Surrogate-model predictions

wurtzite GaN (space group P6<sub>3</sub>mc), nearest-neighbor Hf<sub>Ga</sub>–V<sub>N</sub> pair | surrogate HSE | binding energy of the complex (energy released on pairing) for Hf<sub>Ga</sub><sup>•</sup> + V<sub>N</sub>′ ⇌ (Hf<sub>Ga</sub>-V<sub>N</sub>)<sup>×</sup> 1.16 eV
monoclinic ZrO<sub>2</sub>, nearest-neighbor In<sub>Zr</sub>–Sc<sub>Zr</sub> pair | ML-HSE | binding energy of the complex (energy released on pairing) for Fermi energy at mid-gap -0.14 eV
diamond cubic Si (space group Fd-3m), vacancy of Si next to interstitial Co | ML-HSE | binding energy of the complex (energy released on pairing) for V<sub>Si</sub>′ + Co<sub>i</sub><sup>•</sup> ⇌ (V<sub>Si</sub>-Co<sub>i</sub>)<sup>×</sup> 1.73 eV
monoclinic HfO2 (space group P21/c), Y on Hf's site next to interstitial O | ML-estimated HSE | binding energy of the complex (energy released on pairing) for Y<sub>Hf</sub>′ + O<sub>i</sub><sup>×</sup> ⇌ (Y<sub>Hf</sub>-O<sub>i</sub>)′ 0.34 eV
4H-SiC, nearest-neighbor Ti<sub>C</sub>–H<sub>i</sub> pair | ML-estimated HSE | binding energy of the complex (energy released on pairing) for neutral defects 1.22 eV
ZnGaInO<sub>4</sub> (space group P2/m), nearest-neighbor Ta<sub>Zn</sub>–H<sub>i</sub> pair, long-range-ordered alloy | ML-predicted HSE | binding energy of the complex (energy released on pairing) for Ta<sub>Zn</sub><sup>••</sup> + H<sub>i</sub><sup>•</sup> ⇌ (Ta<sub>Zn</sub>-H<sub>i</sub>)<sup>•••</sup> -0.5 eV
beta-Ga<sub>2</sub>O<sub>3</sub> (space group C2/m), nearest-neighbor F<sub>O</sub>–Na<sub>Ga</sub> pair | estimated HSE | binding energy of the complex (energy released on pairing) for F<sub>O</sub><sup>•</sup> + Na<sub>Ga</sub><sup>×</sup> ⇌ (F<sub>O</sub>-Na<sub>Ga</sub>)<sup>•</sup> 0.96 eV
c-In<sub>2</sub>O<sub>3</sub>, nearest-neighbor N<sub>O</sub>–Se<sub>O</sub> pair | ML-HSE | binding energy of the complex (energy released on pairing) for N<sub>O</sub>′ + Se<sub>O</sub><sup>×</sup> ⇌ (N<sub>O</sub>-Se<sub>O</sub>)′ 0.18 eV